formula; symmetry; functional; plasmonic quality −ε1/ε2 at 633 nm
Sc2MnZn3; P63/mmc, No. 194; ML-r2SCAN; 0.4